# Estimates from a network trained on simulations for materials that may not exist

Crystal & Space group & Functional & Incompressibility [GPa] \\
\hline
tetragonal Y5RhAu9 & I4mm & ML-r²SCAN & 110 \\